A fitted model's guesses for materials that may not exist

GeSb4Se4 [P-3m1]; ML-r2SCAN meta-GGA; real part of the dielectric constant at a wavelength of 633 nm: 19.6
Sr2IrAu3Ga4 [P-4m2]; ML-r2SCAN meta-GGA; real part of the dielectric constant at a wavelength of 633 nm: -11.3
YPdGe [Pnma]; ML-r2SCAN meta-GGA; real part of the dielectric constant at a wavelength of 633 nm: 3.1
AuCu2Zn3 [P4/mmm]; ML-r2SCAN meta-GGA; real part of the dielectric constant at a wavelength of 633 nm: -14.7
Fe3Co8Tc4Os [I4]; ML-r2SCAN meta-GGA; real part of the dielectric constant at a wavelength of 633 nm: -3.9
NiCu5Ge2 [P-6m2]; ML-r2SCAN meta-GGA; real part of the dielectric constant at a wavelength of 633 nm: -8.9
YZrNi2P2 [P63/mmc]; ML-r2SCAN meta-GGA; real part of the dielectric constant at a wavelength of 633 nm: 3.7
Ce2Ru2Sn [R3]; ML-r2SCAN meta-GGA; real part of the dielectric constant at a wavelength of 633 nm: 6.1